Values estimated by a neural network for known or invented materials:

| formula | space group | theory | imaginary part of the dielectric constant due to interband transitions at 1.25 eV |
|---|---|---|---|
| Al4AuCo | P4/mmm | ML-r2SCAN meta-GGA | 16.5 |
| Co2MnN3 | R3m | ML-r2SCAN meta-GGA | 28.9 |